crystal; theory; remark; result
SrZrO3/SrHf0.25Ge0.75O3 interface (substrate: SrTiO3(001)); an ML model of a dielectric-dependent hybrid with spin–orbit coupling; this method failed a lab check; E_c(SrHf0.25Ge0.75O3) - E_c(SrZrO3) -0.9 eV
K0.5Ag0.5TaO3/AgSbO3 on SrZrO3(001); an ML model of a dielectric-dependent hybrid with spin–orbit coupling; this method failed a lab check; E_c(AgSbO3) - E_c(K0.5Ag0.5TaO3) -2.0 eV
K0.5Ag0.5NbO3/CaZrO3 on AgNbO3(001); an ML model of a dielectric-dependent hybrid with spin–orbit coupling; this method failed a lab check; E_c(CaZrO3) - E_c(K0.5Ag0.5NbO3) 2.8 eV
β-(Al0.75Ga0.25)2O3/β-(Al0.375Ga0.625)2O3 interface (substrate: β-Al0.5In0.5GaO3(010)); an ML model of a dielectric-dependent hybrid with spin–orbit coupling; this method failed a lab check; E_c(β-Al0.75Ga1.25O3) - E_c(β-Al1.5Ga0.5O3) -0.7 eV
PbTiO3/SrGeO3 interface (substrate: YGaO3(001)); an ML model of a dielectric-dependent hybrid with spin–orbit coupling; this method failed a lab check; E_c(SrGeO3) - E_c(PbTiO3) -1.2 eV
PbHf0.75Ti0.25O3/SrHfO3 on SrHfO3(001); an ML model of a dielectric-dependent hybrid with spin–orbit coupling; this method failed a lab check; E_c(SrHfO3) - E_c(PbHf0.75Ti0.25O3) 1.9 eV
LaYO3/LaAl0.25Sc0.75O3 interface (substrate: NdScO3(001)); an ML model of a dielectric-dependent hybrid with spin–orbit coupling; this method failed a lab check; E_c(LaAl0.25Sc0.75O3) - E_c(LaYO3) -0.6 eV
β-Al0.75In0.5Ga0.75O3/β-(Al0.75Ga0.25)2O3 interface (substrate: β-Al1.25In0.25Ga0.5O3(010)); an ML model of a dielectric-dependent hybrid with spin–orbit coupling; this method failed a lab check; E_c(β-Al1.5Ga0.5O3) - E_c(β-Al0.75In0.5Ga0.75O3) 1.6 eV
BaZrO3/Ba0.5Pb0.5HfO3 interface (substrate: BaSn0.5Ti0.5O3(001)); an ML model of a dielectric-dependent hybrid with spin–orbit coupling; this method failed a lab check; E_c(Ba0.5Pb0.5HfO3) - E_c(BaZrO3) -0.2 eV
KTaO3/LaScO3 interface (substrate: Sr0.5Ca0.5ZrO3(001)); an ML model of a dielectric-dependent hybrid with spin–orbit coupling; this method failed a lab check; E_c(LaScO3) - E_c(KTaO3) 2.5 eV
SrTiO3/SrZr0.5Hf0.5O3 on SrSnO3(001); an ML model of a dielectric-dependent hybrid with spin–orbit coupling; this method failed a lab check; E_c(SrZr0.5Hf0.5O3) - E_c(SrTiO3) 2.0 eV
KTaO3/Ba0.5Pb0.5Sn0.25Ti0.75O3 interface (substrate: Ba0.5Sr0.5Sn0.25Ge0.75O3(001)); an ML model of a dielectric-dependent hybrid with spin–orbit coupling; this method failed a lab check; E_c(Ba0.5Pb0.5Sn0.25Ti0.75O3) - E_c(KTaO3) -0.2 eV
β-Ga2O3/β-AlGaO3 interface (substrate: β-AlIn0.5Ga0.5O3(010)); an ML model of a dielectric-dependent hybrid with spin–orbit coupling; this method failed a lab check; E_c(β-AlGaO3) - E_c(β-Ga2O3) 1.0 eV
NaNbO3/KTa0.5Nb0.5O3 interface (substrate: SrHfO3(001)); an ML model of a dielectric-dependent hybrid with spin–orbit coupling; this method failed a lab check; E_c(KTa0.5Nb0.5O3) - E_c(NaNbO3) 0.1 eV
β-(Al0.75In0.25)2O3/β-(Al0.25Ga0.75)2O3 interface (substrate: β-Al1.5In0.5O3(001)); an ML model of a dielectric-dependent hybrid with spin–orbit coupling; this method failed a lab check; E_c(β-Al0.5Ga1.5O3) - E_c(β-Al1.5In0.5O3) -0.4 eV
β-(In0.25Ga0.75)2O3/β-Ga2O3 interface (substrate: β-Ga2O3(010)); an ML model of a dielectric-dependent hybrid with spin–orbit coupling; this method failed a lab check; E_c(β-Ga2O3) - E_c(β-In0.5Ga1.5O3) 0.5 eV
β-Al0.75Ga1.25O3/β-Al0.5In0.5GaO3 on β-AlIn0.5Ga0.5O3(010); an ML model of a dielectric-dependent hybrid with spin–orbit coupling; this method failed a lab check; E_c(β-Al0.5In0.5GaO3) - E_c(β-Al0.75Ga1.25O3) -0.8 eV
β-Al0.25In0.25Ga1.5O3/β-In0.5Ga1.5O3 on β-Al0.75Ga1.25O3(−201); an ML model of a dielectric-dependent hybrid with spin–orbit coupling; this method failed a lab check; E_c(β-In0.5Ga1.5O3) - E_c(β-Al0.25In0.25Ga1.5O3) -0.3 eV
PbHfO3/BiGa0.5Lu0.5O3 on SrTiO3(001); an ML model of a dielectric-dependent hybrid with spin–orbit coupling; this method failed a lab check; E_c(BiGa0.5Lu0.5O3) - E_c(PbHfO3) 0.6 eV
La0.5Y0.5Sc0.75Lu0.25O3/PbHfO3 interface (substrate: PbZrO3(001)); an ML model of a dielectric-dependent hybrid with spin–orbit coupling; this method failed a lab check; E_c(PbHfO3) - E_c(La0.5Y0.5Sc0.75Lu0.25O3) -2.1 eV
β-Al0.5In0.25Ga1.25O3/β-(In0.25Ga0.75)2O3 interface (substrate: β-Al0.75In0.25GaO3(010)); an ML model of a dielectric-dependent hybrid with spin–orbit coupling; this method failed a lab check; E_c(β-In0.5Ga1.5O3) - E_c(β-Al0.5In0.25Ga1.25O3) -0.7 eV
PbHfO3/SrZrO3 on PbSnO3(001); an ML model of a dielectric-dependent hybrid with spin–orbit coupling; this method failed a lab check; E_c(SrZrO3) - E_c(PbHfO3) 1.2 eV
β-Al1.25In0.5Ga0.25O3/β-Ga2O3 interface (substrate: β-Al0.5Ga1.5O3(−201)); an ML model of a dielectric-dependent hybrid with spin–orbit coupling; this method failed a lab check; E_c(β-Ga2O3) - E_c(β-Al1.25In0.5Ga0.25O3) -0.6 eV
BiAl0.25Y0.75O3/Ca0.5Pb0.5HfO3 interface (substrate: PbZrO3(001)); an ML model of a dielectric-dependent hybrid with spin–orbit coupling; this method failed a lab check; E_c(Ca0.5Pb0.5HfO3) - E_c(BiAl0.25Y0.75O3) 1.0 eV
La0.5Y0.5ScO3/Na0.5Ag0.5Nb0.25Sb0.75O3 interface (substrate: SrTiO3(001)); an ML model of a dielectric-dependent hybrid with spin–orbit coupling; this method failed a lab check; E_c(Na0.5Ag0.5Nb0.25Sb0.75O3) - E_c(La0.5Y0.5ScO3) -3.3 eV
β-(Al0.375Ga0.625)2O3/β-Al0.75In0.25GaO3 interface (substrate: β-Ga2O3(010)); an ML model of a dielectric-dependent hybrid with spin–orbit coupling; this method failed a lab check; E_c(β-Al0.75In0.25GaO3) - E_c(β-Al0.75Ga1.25O3) -0.3 eV
β-Al0.75In0.5Ga0.75O3/β-(Al0.125Ga0.875)2O3 interface (substrate: β-Al0.75Ga1.25O3(−201)); an ML model of a dielectric-dependent hybrid with spin–orbit coupling; this method failed a lab check; E_c(β-Al0.25Ga1.75O3) - E_c(β-Al0.75In0.5Ga0.75O3) 0.1 eV
KNbO3/K0.5Ag0.5NbO3 interface (substrate: KNbO3(001)); an ML model of a dielectric-dependent hybrid with spin–orbit coupling; this method failed a lab check; E_c(K0.5Ag0.5NbO3) - E_c(KNbO3) 0.1 eV
CaSnO3/K0.5Na0.5SbO3 interface (substrate: Y0.5Bi0.5ScO3(001)); an ML model of a dielectric-dependent hybrid with spin–orbit coupling; this method failed a lab check; E_c(K0.5Na0.5SbO3) - E_c(CaSnO3) -2.6 eV
β-(Al0.375Ga0.625)2O3/β-(Al0.75In0.25)2O3 interface (substrate: β-Al1.5Ga0.5O3(−201)); an ML model of a dielectric-dependent hybrid with spin–orbit coupling; this method failed a lab check; E_c(β-Al1.5In0.5O3) - E_c(β-Al0.75Ga1.25O3) 0.3 eV
SrHfO3/SrHf0.5Ti0.5O3 interface (substrate: Sr0.5Pb0.5Hf0.5Sn0.5O3(001)); an ML model of a dielectric-dependent hybrid with spin–orbit coupling; this method failed a lab check; E_c(SrHf0.5Ti0.5O3) - E_c(SrHfO3) -1.5 eV
SrTiO3/Ba0.5Sr0.5TiO3 interface (substrate: LaInO3(001)); an ML model of a dielectric-dependent hybrid with spin–orbit coupling; this method failed a lab check; E_c(Ba0.5Sr0.5TiO3) - E_c(SrTiO3) -0.1 eV